Estimates for ideal, clean interfaces

surrogate r2SCAN+rVV10 predicts that the TiSi(001)/SrSn2As2(0001) interface has a work of separation per unit area of 1.05 J/m^2.
surrogate r2SCAN+rVV10 gives Fd-3m LaPt2(111) on Cmcm LaRh(010) a work of separation per unit area of 2.11 J/m^2.
surrogate r2SCAN+rVV10 predicts that P63/mmc PtSn(10-10) on Pm-3m TlBr(110) (remark: this method failed a lab check: work of separation) has a work of separation per unit area of 0.79 J/m^2.
surrogate r2SCAN+rVV10 gives the TaN(11-20) (P-62m)/Nb(100) interface a work of separation per unit area of 3.91 J/m^2.